At the ML-DFT-r2SCAN level, Y4FeCo3B4 [P63/mmc] shows an abs. cross section per particle volume (small sphere in water, 700–1350 nm) of 5.05 μm²/μm³. According to ML-DFT-r2SCAN, rhombohedral AlAuIrRh2Sr [R-3m, no. 166] has an abs. cross section per particle volume (small sphere in water, 700–1350 nm) of 4.60 μm²/μm³. At the ML-DFT-r2SCAN level, Co2TaIn [P4/mmm] shows an abs. cross section per particle volume (small sphere in water, 700–1350 nm) of 3.55 μm²/μm³. At the ML-r²SCAN+rVV10 level, monoclinic rhodium platinum telluride RhPt3Te8 [C2/m, no. 12] shows an abs. cross section per particle volume (small sphere in water, 700–1350 nm) of 3.89 μm²/μm³. At the ML-DFT-r2SCAN level, CaRuRh6 [P4/mmm] shows an abs. cross section per particle volume (small sphere in water, 700–1350 nm) of 1.98 μm²/μm³. According to ML-DFT-r2SCAN, orthorhombic Ta-Ir-Rh-Au compound Ta8Ir7RhAu8 [Imm2, no. 44] has an abs. cross section per particle volume (small sphere in water, 700–1350 nm) of 4.01 μm²/μm³. According to ML-r²SCAN+rVV10, ZrTiS4 [F-43m] has an abs. cross section per particle volume (small sphere in water, 700–1350 nm) of 2.48 μm²/μm³. At the ML-DFT-r2SCAN level, Zn6Rh4Pd [Pccm] shows an abs. cross section per particle volume (small sphere in water, 700–1350 nm) of 6.34 μm²/μm³. According to ML-DFT-r2SCAN, orthorhombic Zn-Sn compound Zn5Sn [Amm2, no. 38] has an abs. cross section per particle volume (small sphere in water, 700–1350 nm) of 1.81 μm²/μm³. At the ML-r²SCAN+rVV10 level, CuPa2Te4 [Pm] shows an abs. cross section per particle volume (small sphere in water, 700–1350 nm) of 3.78 μm²/μm³. At the ML-DFT-r2SCAN level, trigonal Eu9N2Si3 [P-3m1, no. 164] shows an abs. cross section per particle volume (small sphere in water, 700–1350 nm) of 6.52 μm²/μm³. At the ML-DFT-r2SCAN level, orthorhombic Sr-Ni-Al compound Sr2Ni9Al16 [Immm, no. 71] shows an abs. cross section per particle volume (small sphere in water, 700–1350 nm) of 5.55 μm²/μm³. At the ML-r²SCAN+rVV10 level, tetragonal niobium indium selenide NbIn19Se20 [I4/mmm, no. 139] shows an abs. cross section per particle volume (small sphere in water, 700–1350 nm) of 6.51 μm²/μm³. At the ML-DFT-r2SCAN level, tetragonal scandium zirconium arsenide ScZr3As4 [I4/mmm, no. 139] shows an abs. cross section per particle volume (small sphere in water, 700–1350 nm) of 12.0 μm²/μm³. At the ML-DFT-r2SCAN level, tetragonal Ca-In-Cu compound CaIn2Cu2 [P4/mbm, no. 127] shows an abs. cross section per particle volume (small sphere in water, 700–1350 nm) of 3.92 μm²/μm³. At the ML-DFT-r2SCAN level, tetragonal lanthanum rhodium zinc germanide La2RhZn3Ge4 [P-4m2, no. 115] shows an abs. cross section per particle volume (small sphere in water, 700–1350 nm) of 4.73 μm²/μm³. According to ML-DFT-r2SCAN, orthorhombic Sc-Ti-Ga compound Sc5TiGa6 [Immm, no. 71] has an abs. cross section per particle volume (small sphere in water, 700–1350 nm) of 3.96 μm²/μm³. According to ML-r²SCAN+rVV10, Sc8GeBi2As3Se2 [Cm] has an abs. cross section per particle volume (small sphere in water, 700–1350 nm) of 5.69 μm²/μm³. At the ML-DFT-r2SCAN level, tetragonal AuBaP6Pd30 [P4mm, no. 99] shows an abs. cross section per particle volume (small sphere in water, 700–1350 nm) of 4.80 μm²/μm³. According to ML-DFT-r2SCAN, tetragonal Cu-Ag-Al compound CuAgAl2 [I4/mmm, no. 139] has an abs. cross section per particle volume (small sphere in water, 700–1350 nm) of 2.28 μm²/μm³. At the ML-DFT-r2SCAN level, PdAuZn2 [P63/mmc] shows an abs. cross section per particle volume (small sphere in water, 700–1350 nm) of 1.42 μm²/μm³. According to ML-DFT-r2SCAN, Y2ZrW3 [P4/mmm] has an abs. cross section per particle volume (small sphere in water, 700–1350 nm) of 4.97 μm²/μm³. At the ML-DFT-r2SCAN level, tetragonal Y-Ni-In compound Y3Ni2In [P4/mmm, no. 123] shows an abs. cross section per particle volume (small sphere in water, 700–1350 nm) of 8.7 μm²/μm³. According to ML-DFT-r2SCAN, NaScB12 [Fm-3m] has an abs. cross section per particle volume (small sphere in water, 700–1350 nm) of 11.3 μm²/μm³.